These calculated values have been blurred a little, so none is exact

When the complex formed by a sulfur-for-oxygen substitution and a tin-for-hafnium substitution in monoclinic HfO<sub>2</sub> is calculated with approximate DFT-HSE06 (remark: a level of S_O–Sn_Hf may be missing), the association energy for (S<sub>O</sub>-Sn<sub>Hf</sub>)′′ formed from S<sub>O</sub><sup>×</sup> + Sn<sub>Hf</sub>′′ (> 0 is attractive) is 0.73 eV.
We ran approximate DFT-HSE06 on the complex formed by a silicon-for-gallium substitution and fluorine in an interstitial position in GaN (remark: Si_Ga–F_i(+2) can rearrange into a lower defect; F_i can rearrange into a lower defect) and found that its association energy for p-type limit, E<sub>F</sub> = E<sub>v</sub> (> 0 is attractive) is -0.14 eV.